Estimates, from a fitted model

Table. ML-estimated bulk modulus [GPa].
PrSbO<sub>4</sub> | 140
LuHMoSeO<sub>7</sub> | 56
Sr<sub>2</sub>La(CuO<sub>2</sub>)<sub>4</sub> | 114
V6GeS8 | 99
elemental fluorine | 4.01
Cr<sub>2</sub>Al<sub>0.8</sub>I<sub>0.2</sub>C | 146
Ca<sub>4</sub>MgIn<sub>2</sub>GaAu<sub>5</sub> | 67
AlCrGa | 107
CePt<sub>0.06</sub>Cu<sub>2.14</sub>Ge<sub>2</sub> | 98
CoSBr | 26.0
Te0.2Zr0.8V2O7 | 51
BaNi<sub>7</sub>O<sub>12</sub> | 150
Mn<sub>2</sub>Os<sub>2</sub>O<sub>7</sub> | 174
Sn<sub>3</sub>BC | 85
ordered GeS<sub>0.8</sub>Se<sub>0.2</sub> | 38.0
Ta11(ZnO6)5 | 199